Estimates for ideal, clean interfaces

Q: What does estimated r2SCAN+rVV10 give for Im-3m V(100) on P4/nmm CaHCl(001) (remark: this method failed a lab check: work of separation)?
A: The ideal work of separation (W$_{sep}$) is 0.45 J/m².

Q: What does estimated r2SCAN+rVV10 give for Ta-ended tungsten carbide-structured TaN(10−12) covered by Pt(001) (remark: this method has passed no lab check, and failed one on pairs that react)?
A: The separation work is 5.9 J/m².

Task: estimate the estimated r2SCAN+rVV10 result for hexagonal PtSn(10-10) on cubic CdS(100) (remark: this method failed a lab check: work of separation).
Answer: ideal work of separation (W$_{sep}$) 1.09 J/m²

Q: What does estimated r2SCAN+rVV10 give for cubic KHgF$_3$(110) on tetragonal CuGaSe$_2$(110)?
A: The ideal work of separation (W$_{sep}$) is 1.07 J/m².

Task: estimate the estimated r2SCAN+rVV10 result for monoclinic HfTe$_3$(001) on trigonal IrGe$_4$(10-11).
Answer: ideal work of separation (W$_{sep}$) 0.51 J/m²

Q: What does estimated r2SCAN+rVV10 give for tetragonal CoPt(101) on tetragonal NbTe$_4$(111)?
A: The ideal work of separation (W$_{sep}$) is 1.86 J/m².

Task: estimate the estimated r2SCAN+rVV10 result for Al-ended Nb$_2$AlC(0001) covered by Co(0001) (remark: this method has passed no lab check, and failed one on pairs that react).
Answer: separation work 3.96 J/m²

Q: What does estimated r2SCAN+rVV10 give for Im-3m K(100) on Pm-3n Nb3Ge(100)?
A: The ideal work of separation (W$_{sep}$) is 1.09 J/m².

Task: estimate the estimated r2SCAN+rVV10 result for Pm-3m YbIn(110) on R-3m RbDyO2(10-14) (remark: this method failed a lab check: work of separation).
Answer: ideal work of separation (W$_{sep}$) 1.01 J/m²

Task: estimate the estimated r2SCAN+rVV10 result for CrB-type NiB(111) on orthorhombic GeS(100) (remark: this method failed a lab check: work of separation).
Answer: ideal work of separation (W$_{sep}$) 0.67 J/m²

Q: What does estimated r2SCAN+rVV10 give for face-centered cubic Pt(110) on tetragonal InGaP$_2$(112) [zincblende (110)] (remark: this method failed a lab check: work of separation)?
A: The ideal work of separation (W$_{sep}$) is 3.6 J/m².

Q: What does estimated r2SCAN+rVV10 give for trigonal Ge$_2$Sb$_2$Te$_5$(0001) on trigonal InSiTe$_3$(0001)?
A: The ideal work of separation (W$_{sep}$) is 0.33 J/m².